Rough figures, taken from calculations and perturbed at random.

The entry for interstitial Zn diffusion in θ-Al2O3 (q=+2) records the approximate r²SCAN migration energy barrier along the [0 1 0] direction as about 0.61 eV.
For the solute segregation energy ΔE_seg referenced to a bulk-like site in Si for Be in place of Ge or Si at the interface of Ge on Si(110) (1.59×10¹⁴ per cm²), the approximate HSE06 value is -1.21 eV.
The approximate r²SCAN (Ansatz, on a learned potential's structure, mesh ang: 32) functional places the E_seg per defect for the Cu Σ5(210) grain boundary with substitutional S at the tight site at -1.04 eV.
With exchange and correlation described by approximate HSE06, the pairing energy (isolated defects minus complex) for neutral pair from neutral constituents for the H interstitial next to an Al atom occupying a Hf lattice site in baddeleyite-type HfO2 is 5.43 eV.
Note on monoclinic Bi2O3(11-1) contacted by trigonal TiTe2(0001) (remark: this method failed a lab check: a barrier's change between two metals on one substrate): n-type Schottky barrier with approximate r²SCAN+rVV10 with HSE06 band edges is 2.08 eV.
Applied to a Zr atom occupying a Hf lattice site next to a F atom occupying an O lattice site in polar orthorhombic HfO2 (#29), approximate r²SCAN gives the minimum computed energy of the pair at 3.52 Å relative to the pair at its shortest separation (total charge +1) as about -0.1 eV.
In the approximate r²SCAN+rVV10 with HSE06 band edges description of P63mc ZnO(0001)A on P63/mmc WS2(0001), the conduction band offset (ZnO relative to WS2) is 1.20 eV.
The conduction band offset (GaAs relative to AlP0.625Sb0.375) obtained with approximate HSE06 + spin-orbit coupling for an AlSb0.375P0.625/GaAs heterostructure on a (001) GaAs substrate is about 0.11 eV.
With exchange and correlation described by approximate HSE06, the transition level (+/-) above Ev for the H interstitial in diamond cubic Si (#227) is about 0.8 eV.
Next is B on Si's site next to C on Si's site in diamond cubic Si (Fd-3m), where approximate r²SCAN puts the minimum computed energy of the pair at 5.45 Å relative to the pair at its shortest separation (total charge -1) at about -0.9 eV.
Within the approximate HSE06 + spin-orbit coupling approximation, the conduction band offset (InP relative to In0.0625Ga0.9375P0.375Sb0.625) for an In0.0625Ga0.9375P0.375Sb0.625/InP heterostructure on a (001) InP substrate takes the value -0.26 eV.
If you need the pairing energy (isolated defects minus complex) for neutral pair from neutral constituents for a Ti atom occupying a Si lattice site next to a Ge atom occupying a Si lattice site in 4H-SiC (#186), approximate HSE06 gives 0.33 eV.
For the rhombohedral Bi2Te2S(0001)/rhombohedral MgAl2Se4(0001) heterointerface, we find the approximate r²SCAN+rVV10 with HSE06 band edges valence band offset (Bi2Te2S relative to MgAl2Se4) to be -0.29 eV.
Entry for cubic MgIn2S4(100) contacted by cubic Co2FeGa(100) (remark: this method failed a lab check: a barrier's change between two metals on one substrate): approximate r²SCAN+rVV10 with HSE06 band edges n-type Schottky barrier = 0.14 eV.
